Estimates for ideal, clean interfaces

ML-predicted r2SCAN+rVV10 gives Pm(0001) deposited on VB(010) a work of separation of 3.6 J m-2.